{"formula": "Hf₁₁N₁₂", "sg": "P-1", "xc": "ML-r²SCAN+rVV10", "estimated band gap [eV]": 0.0}